{"compound": "Rb2NaTiOF5", "space_group": "I4mm", "method": "ML-r²SCAN", "remark": "without LO-TO splitting", "highest Γ-point phonon frequency [cm^-1]": 803}
{"compound": "Si-K-O glass (cation ratio Si:K = 94:6)", "method": "ML-r²SCAN", "remark": "a learned potential made the glass", "DC dielectric constant": 4.2}
{"compound": "Ta2CoAs", "space_group": "P21/m", "method": "ML-r²SCAN", "ΔHf [eV/atom]": -0.4}
{"compound": "KPa3O8 (111)", "space_group": "Pm-3m", "method": "ML-r²SCAN", "surface energy per unit area [J m⁻²]": 0.8}
{"compound": "In0.25Ga0.75As/Al0.6875In0.3125As0.75Sb0.25 on AlP0.25Sb0.75(001)", "method": "ML-HSE06 + SOC", "remark": "this method failed a lab check", "CBO (Al0.6875In0.3125As0.75Sb0.25 relative to In0.25Ga0.75As) [eV]": 0.8}
{"compound": "Mn3FeGe3 (10-10)", "space_group": "P-6c2", "method": "ML-r²SCAN", "H adsorption energy (r2SCAN) [eV]": -0.5}
{"compound": "Be3W on amorphous ZrO2", "method": "ML-r²SCAN", "remark": "a learned potential made the glass", "work of separation with slabs frozen at the interface geometry [J m⁻²]": 3.4}
{"compound": "Hf8V3Co3S19", "space_group": "Cmmm", "method": "ML-HSE06", "estimated Eg [eV]": 0.7}
{"compound": "LiTiO2", "space_group": "P63/mmc", "system": "temperature: 300", "method": "ML-r²SCAN", "isotope-pure κph at T = 300 K, averaged over directions (BTE, r2SCAN) [W m-1 K-1]": 10}
{"compound": "palladium disulfide monolayer/iridium(110) interface", "method": "ML-r²SCAN+rVV10", "unrelaxed interfacial cleavage energy [J m⁻²]": 2.7}
{"compound": "crystalline Ag3Mg gate electrode on a-HfO2, with 2 O/nm² at the interface", "method": "ML-r²SCAN", "remark": "a learned potential made the glass", "work of separation with slabs frozen at the interface geometry [J m⁻²]": 2.8}
{"compound": "Zr-W-O glass (cation ratio Zr:W = 82:18)", "method": "ML-r²SCAN+rVV10", "remark": "a learned potential made the glass", "Young's modulus E [GPa]": 112}